| Compound | Functional | Free energy of solute segregation to grain boundaries [eV] |
|---|---|---|
| Cl in Ag at 750 K | ML-r2SCAN | -0.48 |
| Al host with Rh solute at T = 400 K | ML-r2SCAN | -0.52 |
| Al host with Mo solute at T = 500 K | ML-r2SCAN | -0.35 |
| Mo host with In solute at T = 400 K | ML-r2SCAN | -0.95 |
| Cu host with Mn solute at T = 850 K | ML-r2SCAN | -0.23 |
| W host with Sc solute at T = 450 K | ML-r2SCAN | -0.79 |
| Cu host with Ca solute at T = 700 K | ML-r2SCAN | -1.35 |
| Ti host with Re solute at T = 500 K | ML-r2SCAN | -0.44 |
| Al host with Re solute at T = 450 K | ML-r2SCAN | -0.30 |
| O dissolved in Co (hcp) at 500 K | ML-r2SCAN | -0.91 |
| Pd host with Hg solute at T = 700 K | ML-r2SCAN | -0.22 |
| Cu host with Hg solute at T = 400 K | ML-r2SCAN | -0.55 |
| Pd in Ir at 600 K | ML-r2SCAN | -0.34 |
| Mo host with Sc solute at T = 550 K | ML-r2SCAN | -0.53 |
| Y in Al at 750 K | ML-r2SCAN | -0.91 |
| Na in Mo at 900 K | ML-r2SCAN | -1.12 |
| Al host with V solute at T = 600 K | ML-r2SCAN | -0.22 |
| W host with Ga solute at T = 600 K | ML-r2SCAN | -1.00 |
| Ag host with Zn solute at T = 500 K | ML-r2SCAN | -0.14 |
| Mo host with Re solute at T = 650 K | ML-r2SCAN | -0.30 |
| Al host with Y solute at T = 550 K | ML-r2SCAN | -0.93 |
| Rh host with Ta solute at T = 700 K | ML-r2SCAN | -0.18 |
| W host with K solute at T = 550 K | ML-r2SCAN | -2.73 |
| Al host with Ba solute at T = 700 K | ML-r2SCAN | -2.22 |